Estimated by a model fitted to DFT

We ran estimated r2SCAN+rVV10 on Ce(001) on PdCoO2(01−12) (delafossite structure) (remark: this method has passed no lab check, and failed one on pairs that react) and found that its ideal work of separation (W_sep) is 3.73 J m-2. When Fm-3m YSb(100) on Pm-3m BaSnO3(100) is calculated with estimated r2SCAN+rVV10 (remark: this method failed a lab check: work of separation), the separation work is 1.5 J m-2. When K2HgO2(001) [I4/mmm]/ThOSe(001) [P4/nmm] is calculated with estimated r2SCAN+rVV10, the separation work is 0.31 J m-2. When NbGa3(001) [I4/mmm]/Ti2AlN(0001) [P6_3/mmc] is calculated with estimated r2SCAN+rVV10, the separation work is 4.43 J m-2.